Properties predicted by machine learning for real and hypothetical materials (not first-principles results):

We ran ML-r2SCAN+rVV10 on amorphous (P2O5)0.449(HfO2)0.464(ZrO2)0.087 (remark: a learned potential made the glass) and found that its E-modulus is 68 GPa.
We ran ML-r2SCAN on amorphous Fe73Zr15C12 (at.%) (remark: a learned potential made the glass; the modulus is about 15% above a fully relaxed glass's) and found that its E-modulus is 135 GPa.
We ran ML-r2SCAN+rVV10 on amorphous ZnO–In2O3–Ga2O3 (60.1 mol% ZnO, 23.8 mol% In2O3, 16.1 mol% Ga2O3) (remark: a learned potential made the glass) and found that its E-modulus is 101 GPa.
We ran ML-r2SCAN+rVV10 on amorphous Bi18Sb25Se37S20 (at.%) (remark: a learned potential made the glass) and found that its E-modulus is 21.7 GPa.
When amorphous Lu66B27O7 (at.%, mass density 2.637 g cm⁻³) is calculated with ML-r2SCAN+rVV10 (remark: a learned potential made the glass), the E-modulus is 100 GPa.
When amorphous (ZnO)0.48(HfO2)0.3(WO3)0.22 is calculated with ML-r2SCAN+rVV10 (remark: a learned potential made the glass), the E-modulus is 84 GPa.
When amorphous P51Bi49 oxide is calculated with ML-r2SCAN+rVV10 (remark: a learned potential made the glass), the E-modulus is 48.9 GPa.
When amorphous Ge11Sb47Te42 (at.%) is calculated with ML-r2SCAN+rVV10 (remark: a learned potential made the glass), the E-modulus is 24.9 GPa.
We ran ML-r2SCAN+rVV10 on amorphous (Y2O3)0.323(SiO2)0.462(In2O3)0.185(P2O5)0.031 (remark: a learned potential made the glass) and found that its E-modulus is 96 GPa.
We ran ML-r2SCAN+rVV10 on amorphous (SiO2)0.592(B2O3)0.275(P2O5)0.077(Al2O3)0.056 (remark: a learned potential made the glass) and found that its E-modulus is 47.0 GPa.
When amorphous In2O3–ZnO–SnO2 (26.6 mol% In2O3, 50.6 mol% ZnO, 22.8 mol% SnO2) is calculated with ML-r2SCAN+rVV10 (remark: a learned potential made the glass), the E-modulus is 108 GPa.
When amorphous N69Sn21K10 oxide is calculated with ML-r2SCAN+rVV10 (remark: a learned potential made the glass), the E-modulus is 37.1 GPa.
We ran ML-r2SCAN+rVV10 on amorphous N81Zr19 oxide (remark: a learned potential made the glass) and found that its E-modulus is 44.3 GPa.
We ran ML-r2SCAN+rVV10 on amorphous Hf75Al20O5 (at.%, mass density 2.291 g cm⁻³) (remark: a learned potential made the glass) and found that its E-modulus is 111 GPa.
We ran ML-r2SCAN+rVV10 on amorphous Hf47Al33Ti20 oxide (remark: a learned potential made the glass) and found that its E-modulus is 148 GPa.
We ran ML-r2SCAN+rVV10 on amorphous (SiO2)0.742(K2O)0.17(Al2O3)0.088 (remark: a learned potential made the glass) and found that its E-modulus is 45.9 GPa.
When amorphous Si72N28 (mass density 2.651 g cm⁻³) is calculated with ML-r2SCAN+rVV10 (remark: a learned potential made the glass), the E-modulus is 160 GPa.
When amorphous Si68La32 oxide is calculated with ML-r2SCAN+rVV10 (remark: a learned potential made the glass), the E-modulus is 70 GPa.
When amorphous Hf48Al22Te30 (at.%) is calculated with ML-r2SCAN+rVV10 (remark: a learned potential made the glass), the E-modulus is 76 GPa.
When amorphous Pb5Te38Se57 (at.%) is calculated with ML-r2SCAN+rVV10 (remark: a learned potential made the glass), the E-modulus is 16.7 GPa.
When amorphous As30Al60Se10 is calculated with ML-r2SCAN+rVV10 (remark: a learned potential made the glass), the E-modulus is 68 GPa.
We ran ML-r2SCAN+rVV10 on amorphous Ge31Te13Se56 (at.%) (remark: a learned potential made the glass) and found that its E-modulus is 16.4 GPa.
We ran ML-r2SCAN+rVV10 on amorphous S28Ga20Ta12W40 (remark: a learned potential made the glass) and found that its E-modulus is 122 GPa.
When amorphous Ge66Al17Ba17 oxide is calculated with ML-r2SCAN+rVV10 (remark: a learned potential made the glass), the E-modulus is 60 GPa.
When amorphous Hf66B34 oxynitride with 18% N is calculated with ML-r2SCAN+rVV10 (remark: a learned potential made the glass), the E-modulus is 130 GPa.
When amorphous Hf0.83Si0.17O1.71N0.19 is calculated with ML-r2SCAN+rVV10 (remark: a learned potential made the glass), the E-modulus is 140 GPa.
We ran ML-r2SCAN+rVV10 on amorphous (SiO2)0.48(In2O3)0.143(TeO2)0.274(GeO2)0.103 (remark: a learned potential made the glass) and found that its E-modulus is 62 GPa.
We ran ML-r2SCAN+rVV10 on amorphous Ga30Ge13Se57 (remark: a learned potential made the glass) and found that its E-modulus is 34.6 GPa.
When amorphous Al59Hf41 oxynitride with 23% N is calculated with ML-r2SCAN+rVV10 (remark: a learned potential made the glass), the E-modulus is 165 GPa.
When amorphous Nb21Si63Se16 (at.%) is calculated with ML-r2SCAN+rVV10 (remark: a learned potential made the glass), the E-modulus is 97 GPa.
When amorphous Fe44Si47H9 (at.%, mass density 2.847 g cm⁻³) is calculated with ML-r2SCAN+rVV10 (remark: a learned potential made the glass), the E-modulus is 232 GPa.
When amorphous Al71Ta24Hf5 oxide is calculated with ML-r2SCAN+rVV10 (remark: a learned potential made the glass), the E-modulus is 141 GPa.